Approximate values from a learned model for real and hypothetical materials (not first-principles results)

cubic ThBaO₃ (Pm3̄m, no. 221) by ML-r2SCAN -> static relative permittivity 60
orthorhombic GeSe (Pnma, no. 62) by ML-r²SCAN and r²SCAN+rVV10 -> static relative permittivity 19
TlAlTeO3F4 (P-1) by ML-HSE06 -> static relative permittivity 11
tetragonal Al₂CdSe₄ (I4̄, no. 82) by ML-r²SCAN and r²SCAN+rVV10 -> static relative permittivity 8
tetragonal HfHgF₆ (I4₁md, no. 109) by ML-PBEsol+U -> static relative permittivity 8
rhombohedral CuNdO₂ (R3̄m, no. 166) by ML-r2SCAN -> static relative permittivity 11
rhombohedral CaMnLu₂O₆ (R3̄, no. 148) by ML-r²SCAN+U and HSE06 -> static relative permittivity 17
tetragonal SrGeAs₂ (I4̄2d, no. 122) by ML-r2SCAN -> static relative permittivity 21
tetragonal Rb₃Ge₃IrPd₃O₂₀ (I4̄2m, no. 121) by ML-r2SCAN -> static relative permittivity 11
monoclinic MoAgP₂Se₆ (C2, no. 5) by ML-r²SCAN and r²SCAN+rVV10 -> static relative permittivity 13
rhombohedral SrPbB₂O₆ (R3̄, no. 148) by ML-r²SCANh -> static relative permittivity 10
rhombohedral AlBiO₃ (R3̄, no. 148) by ML-r2SCAN -> static relative permittivity 9
kesterite-type ZnCu₂SiSe₄ by ML-r2SCAN -> static relative permittivity 10
tetrahedral FeLiO₂ by ML-r²SCAN+U, with HSE06's ε∞ -> static relative permittivity 8
trigonal CuCsN₄ (P3₁21, no. 152) by ML-r²SCAN and r²SCAN+rVV10 -> static relative permittivity 5.8
Ca4(CN2)N2 (Pnma) by ML-r2SCAN -> static relative permittivity 15
rhombohedral FeZn₄Se₅ (R3m, no. 160) by ML-HSE06+D3 -> static relative permittivity 9
MgCa2TeO6 (P21/c) by ML-r²SCAN+U and HSE06 -> static relative permittivity 13
monoclinic Tc₂NiO₈ (C2/m, no. 12) by ML-r²SCAN+U and HSE06 -> static relative permittivity 5.4
cubic Na₂TeAt₆ (Fm3̄m, no. 225) by ML-r²SCAN and r²SCAN+rVV10 -> static relative permittivity 15
orthorhombic NiSm₂O₄ (Cmce, no. 64) by ML-r²SCAN+U and HSE06 -> static relative permittivity 27
hexagonal Sn₃CdO₄ (P6̄2c, no. 190) by ML-r2SCAN -> static relative permittivity 14
tetragonal Re₂K₄OCl₁₀ (I4/mmm, no. 139) by ML-r2SCAN -> static relative permittivity 7
orthorhombic W₃ZnO₈ (Pmna, no. 53) by ML-r²SCAN+U and HSE06 -> static relative permittivity 26
orthorhombic GaBa₂NaSe₄ (Pnma, no. 62) by ML-r²SCAN and r²SCAN+rVV10 -> static relative permittivity 13
cubic In₇BAs₈ (F4̄3m, no. 216) by ML-r²SCAN+rVV10 -> static relative permittivity 16
Li2Al7Ga2Fe7H10O28 (P21/c) by ML-r2SCAN -> static relative permittivity 12
triclinic H₃BO₃ (P1̄, no. 2) by ML-PBEsol -> static relative permittivity 4.7
tetragonal La₂AgAsSe₂ (I4̄m2, no. 119) by ML-r²SCAN and r²SCAN+rVV10 -> static relative permittivity 22
orthorhombic Cu₂Ca₃O₅ (Immm, no. 71) by ML-PBEsol+U -> static relative permittivity 16
Cs3ScSi2O6F2 (P-3m1) by ML-r2SCAN -> static relative permittivity 9
orthorhombic CuYCaTe₂O (Cmcm, no. 63) by ML-r²SCAN and r²SCAN+rVV10 -> static relative permittivity 18